Calculated results with some random noise added

With approximate DFT-r2SCAN, we obtain for Ge interstitial migration in Al2O3 (space group C2/m, no. 12) (θ-phase, net charge +4) (remark: In r2SCAN a form with the displaced host atom further from the guest, or the host further rearranged, lies up to 0.2 eV below the lowest compact form) a migration energy along [0 1 0] of 1.24 eV.